Estimated by a model fitted to DFT

{"formula": "o-HfO2", "sg": "No. 29", "case": "complex formed by Be at an interstitial site and Hf on the O site", "xc": "ML-predicted HSE", "remark": "shallow levels aren't counted", "transition level ε(+6/+8) measured from the VBM [eV]": 2.08}
{"formula": "BN", "sg": "F-43m", "case": "F on N's site next to interstitial Cl", "xc": "ML-estimated HSE", "binding energy E_b (F_N× + Cl_i× -> (F_N-Cl_i)×, positive = bound) [eV]": 3.15}